Properties predicted by machine learning for possibly hypothetical materials:

| Formula | Space group | Case | Functional | Remark | Acceptor level (1−/0) above E_v [eV] |
|---|---|---|---|---|---|
| CaAlF5 | C2/c | Ti on Al's site | ML-r²SCAN with HSE06 band edges | further charges may be stable | 8.10 |
| barium hexafluorogermanate (BaGeF6) | R-3m | Zn(Ge) defect | ML-r²SCAN with HSE06 band edges | further charges may be stable | 2.84 |